Task: estimate the ML-r²SCAN+rVV10 result for the NiAl(110)/ML SnSe₂ contact.
Answer: work of separation without relaxation 4.49 J/m2

Q: What does ML-r²SCAN+rVV10 give for the NbSe₂/ML SnSe contact?
A: The work of separation without relaxation is 0.44 J/m2.

Q: What does ML-r²SCAN+rVV10 give for the TiS₂/ML BiOI contact?
A: The work of separation without relaxation is 0.23 J/m2.

Q: What does ML-r²SCAN+rVV10 give for the Fe(100)/ML ZrNCl contact?
A: The work of separation without relaxation is 0.69 J/m2.

Task: estimate the ML-r²SCAN+rVV10 result for the TaSe₂/ML SnS contact.
Answer: work of separation without relaxation 0.38 J/m2

Q: What does ML-r²SCAN+rVV10 give for the TaS₂/ML MoS₂ contact?
A: The work of separation without relaxation is 0.32 J/m2.

Task: estimate the ML-r²SCAN+rVV10 result for the PtTe₂/ML SnSe₂ contact.
Answer: work of separation without relaxation 0.31 J/m2

Task: estimate the ML-r²SCAN+rVV10 result for the CoSi₂(110)/ML WS₂ contact.
Answer: work of separation without relaxation 0.45 J/m2